Estimated by a model fitted to DFT

Compound & Space group & Case & Functional & Remark & Result \\
\hline
zinc-blende GaSb & - & diffusing F interstitials with charge -1 & ML-predicted HSE06 & - & activation energy for migration 0.85 eV \\
zinc-blende InP & - & nearest-neighbor pair of nitrogen on the phosphorus site and substitutional gallium on the phosphorus sublattice & ML-predicted HSE06 & - & defect-pair binding energy for Ga_P(+2) + N_P(0) → Ga_P–N_P(+2) 0.46 eV \\
Ge & Fd-3m & interstitial Bi, q = 0, diamond-cubic & ML-estimated r2SCAN & - & kinetic barrier to long-range diffusion 1.25 eV \\
MgO & Fm-3m & Ti_Mg-Ti_Mg complex & ML-estimated HSE06 & shallow levels aren't counted & location of ε(+2/+1) above the valence band edge 4.3 eV \\
GeO2 & - & +3 state of the interstitial Bi atom, rutile & ML-predicted r2SCAN & - & migration energy 2.03 eV \\
zinc-blende ZnS & - & Y on Zn's site next to a vacancy of S & ML-estimated HSE06 & - & pair binding energy (Y_Zn(+1) + v_S(0) → Y_Zn–v_S(+1)) 0.83 eV \\
rhombohedral LaAlO3 & - & complex of the Se-on-O substitution and the Cl-on-O substitution at nearest-neighbour separation & ML-predicted HSE06 & shallow levels aren't counted & +3/+1 ionization level above the VBM 1.27 eV \\
GaAs & F-43m & Al on interstitial sites in charge state -1, zinc-blende & surrogate HSE06 & - & diffusion barrier 1.14 eV \\